Output of a DFT surrogate for known or invented materials (not simulated directly)

When a Ga-site vacancy in GaV4Te4Se4 [P2_1, No. 4] (defect formation energy minimized over growth conditions) is calculated with ML-r2SCAN with HSE06 band edges (remark: further charges may be stable), the formation energy for E_F in the middle of the band gap is 1.19 eV.

When N substituting for S in Ti2TeS6 [C2/m, No. 12] (defect formation energy minimized over growth conditions) is calculated with ML-r2SCAN+rVV10 with HSE06 band edges (remark: further charges may be stable), the formation energy for E_F in the middle of the band gap is 1.84 eV.